Estimated by a model fitted to DFT

surrogate r²SCAN+rVV10 gives Pm$\bar{3}$m ZrRh$_3$(100) with a Pmmn Ag$_3$Sn(100) overlayer an interface separation energy of 3.25 J/m².
surrogate r²SCAN+rVV10 gives P6$_3$mc PbI$_2$(0001) [4H polytype] with a P$\bar{4}$m2 AlGaAs$_2$(100) [zincblende (110)] overlayer an interface separation energy of 0.19 J/m².